Zn3Fe3B4Au9 in No. 99
functional: ML-r²SCAN
permittivity at 633 nm (ε2): 19.4

Ag5CuSbO6 in No. 163
functional: ML-r²SCAN
interband ε2 (0.75 eV): 1.38